Properties predicted by machine learning for possibly hypothetical materials (not first-principles results)

ML-r2SCAN gives LiInF4 (Pbcn) an E<sub>f</sub> of -3.0 eV atom⁻¹. ML-r2SCAN gives CsK2F3 (Immm) an E<sub>f</sub> of -2.9 eV atom⁻¹. ML-r2SCAN predicts that Na<sub>2</sub>Ag<sub>6</sub>Te<sub>3</sub>SCl<sub>24</sub> (P-1) has an E<sub>f</sub> of -0.8 eV atom⁻¹. ML-r2SCAN+rVV10 predicts that Cs<sub>2</sub>Ag<sub>2</sub>P<sub>2</sub>Cl (I4/mmm) has an E<sub>f</sub> of -0.7 eV atom⁻¹. ML-r2SCAN gives Pu3VMo (Pnma) an E<sub>f</sub> of 0.1 eV atom⁻¹. ML-r2SCAN+rVV10 predicts that Sc<sub>2</sub>Al<sub>4</sub>CoSi<sub>2</sub>Ni<sub>7</sub>W<sub>6</sub> (I4/m) has an E<sub>f</sub> of -0.4 eV atom⁻¹. ML-r2SCAN predicts that HfLu<sub>5</sub>C<sub>3</sub> (Cmmm) has an E<sub>f</sub> of -0.5 eV atom⁻¹. ML-r2SCAN gives PdIn3 (P-1) an E<sub>f</sub> of -0.3 eV atom⁻¹.